Estimates for ideal, clean interfaces

* orthorhombic Nb3B4(001) on monoclinic Pd5B2(201): ML-predicted r²SCAN+rVV10 work of separation (WoS) 4.1 J/m^2
* cubic TiIr3(100) on cubic TmMg(110): ML-predicted r²SCAN+rVV10 work of separation (WoS) 4.5 J/m^2
* Fm-3m Co2MnSn(110) on I4/mmm NbGa3(101): ML-predicted r²SCAN+rVV10 work of separation (WoS) 3.1 J/m^2
* orthorhombic Pd3B(001) on hexagonal Mo2GaC(0001): ML-predicted r²SCAN+rVV10 work of separation (WoS) 4.2 J/m^2
* tetragonal ZrSiSe(001) on orthorhombic PdSe2(001): ML-predicted r²SCAN+rVV10 (remark: this method failed a lab check: work of separation) work of separation (WoS) 0.3 J/m^2
* tetragonal K2MgH4(001) on rhombohedral RbSmS2(11-20): ML-predicted r²SCAN+rVV10 work of separation (WoS) 0.4 J/m^2
* tetragonal NbRu(111) on cubic TiRu(100): ML-predicted r²SCAN+rVV10 work of separation (WoS) 4.8 J/m^2
* trigonal Ti3O(0001) on orthorhombic FeAs2(010): ML-predicted r²SCAN+rVV10 (remark: this method failed a lab check: work of separation) work of separation (WoS) 4.1 J/m^2
* I4/mcm Cr5B3(001) on R-3 La4Ti3O12(10-14): ML-predicted r²SCAN+rVV10 (remark: this method failed a lab check: work of separation) work of separation (WoS) 1.9 J/m^2
* cubic VTc(111) on cubic GaP(111)B: ML-predicted r²SCAN+rVV10 (remark: this method failed a lab check: work of separation) work of separation (WoS) 3.9 J/m^2
* tetragonal MnIr(101) on cubic Co2MnGa(111): ML-predicted r²SCAN+rVV10 work of separation (WoS) 4.4 J/m^2
* tetragonal NbIr(100) on TiSi2(021) (Cmcm): ML-predicted r²SCAN+rVV10 work of separation (WoS) 4.5 J/m^2
* hexagonal BaAgP(10-10) on cubic CdTe(110): ML-predicted r²SCAN+rVV10 work of separation (WoS) 0.5 J/m^2
* Fm-3m VH2(111) on Fd-3m LuRh2(110): ML-predicted r²SCAN+rVV10 work of separation (WoS) 3.1 J/m^2
* cubic Cu(111) on cubic Co2MnGa(100): ML-predicted r²SCAN+rVV10 work of separation (WoS) 3.5 J/m^2
* cubic Cr3Si(100) on cubic ErSb(100): ML-predicted r²SCAN+rVV10 work of separation (WoS) 2.8 J/m^2
* hexagonal NbAu2(11-20) on cubic CdSe(100): ML-predicted r²SCAN+rVV10 (remark: this method failed a lab check: work of separation) work of separation (WoS) 2 J/m^2
* monoclinic TiO(201) on tetragonal AgAuF4(110): ML-predicted r²SCAN+rVV10 (remark: this method failed a lab check: work of separation) work of separation (WoS) 4.3 J/m^2
* TiSi2(010) (Cmcm) on tetragonal Sr2ZnN2(110): ML-predicted r²SCAN+rVV10 (remark: this method failed a lab check: work of separation) work of separation (WoS) 2.5 J/m^2
* monoclinic In2Ge2O7(110) on cubic AlP(110): ML-predicted r²SCAN+rVV10 work of separation (WoS) 1.8 J/m^2
* hexagonal Pt2Ge(10-11) on cubic Li3Sb(100): ML-predicted r²SCAN+rVV10 (remark: this method failed a lab check: work of separation) work of separation (WoS) 2.1 J/m^2
* cubic YB12(111) on tetragonal Nb3Si2(110): ML-predicted r²SCAN+rVV10 work of separation (WoS) 5.1 J/m^2
* cubic Pt(110) on orthorhombic PtSi(101): ML-predicted r²SCAN+rVV10 work of separation (WoS) 4.1 J/m^2
* hexagonal Dy(10-10) on tetragonal K2HgO2(001): ML-predicted r²SCAN+rVV10 (remark: this method failed a lab check: work of separation) work of separation (WoS) 1.5 J/m^2
* P2/c YTaO4(001) on P63/mmc LiO(11-20): ML-predicted r²SCAN+rVV10 work of separation (WoS) 1.5 J/m^2
* cubic Co2MnSi(110) on tetragonal BaSrTi2O6(100) [perovskite (110)]: ML-predicted r²SCAN+rVV10 (remark: this method failed a lab check: work of separation) work of separation (WoS) 1.3 J/m^2
* hexagonal ThNi2(10-10) on tetragonal La2O2Te(102): ML-predicted r²SCAN+rVV10 (remark: this method failed a lab check: work of separation) work of separation (WoS) 1.2 J/m^2
* C2/m NbSb2(10-1) on Fd-3m C(110): ML-predicted r²SCAN+rVV10 (remark: this method failed a lab check: work of separation) work of separation (WoS) 2.1 J/m^2
* Fm-3m Pd(111) on P63mc CdS(11-20): ML-predicted r²SCAN+rVV10 (remark: this method failed a lab check: work of separation) work of separation (WoS) 1.6 J/m^2
* tetragonal CoPt(001) on tetragonal Ba2Nb5O9(001): ML-predicted r²SCAN+rVV10 work of separation (WoS) 2 J/m^2
* P42/mnm V8N(110) on P63/mmc TaS2(0001): ML-predicted r²SCAN+rVV10 work of separation (WoS) 2.9 J/m^2
* hexagonal Zr(0001) on orthorhombic V3B4(112): ML-predicted r²SCAN+rVV10 work of separation (WoS) 4.5 J/m^2